Rough figures, taken from calculations and perturbed at random

| Compound | Space group | System | Theory | Remark | Result |
|---|---|---|---|---|---|
| InGaAs2 | P-4m2 | diffusion of interstitial Pt, ordered zinc-blende, charge state 0 | approximate HSE | - | 3D migration energy barrier E_m 0.66 eV |
| aluminum arsenide | F-43m | diffusion of interstitial La, zinc-blende, charge state +3 | approximate r²SCAN | In r2SCAN a form with the displaced host atom further from the guest, or the host further rearranged, lies up to 0.2 eV below the lowest compact form | 3D migration energy barrier E_m 0.24 eV |
| SiGe | F-43m | diffusion of interstitial H, ordered zinc-blende, charge state +1 | approximate r²SCAN | - | 3D migration energy barrier E_m 0.4 eV |
| Ru | P63/mmc | Ta migration by the vacancy mechanism, hcp, on Ru's site, paired with a vacancy of Ru | approximate r²SCAN | - | 3D migration energy barrier E_m 2.59 eV |
| Ti | P63/mmc | N migration by the interstitial mechanism, hcp | approximate r²SCAN | - | 3D migration energy barrier E_m 2.53 eV |
| scandia | Ia-3 | diffusion of interstitial Ti, bixbyite, charge state +4 | approximate r²SCAN | r2SCAN's barrier changed by -0.44 eV from the smaller supercell to the larger, so it may not be converged in the cell's size; In r2SCAN a form with the displaced host atom further from the guest, or the host further rearranged, lies up to 0.1 eV below the lowest compact form | 3D migration energy barrier E_m 1.58 eV |
| yttrium oxyfluoride | R-3m | diffusion of interstitial Br, rhombohedral, charge state +1 | approximate r²SCAN | - | 3D migration energy barrier E_m 1.78 eV |
| titania | P42/mnm | V(Ti)-mediated Ta(Ti) diffusion, rutile, charge state -3 | approximate HSE | - | migration barrier along [0 0 1] 2.44 eV |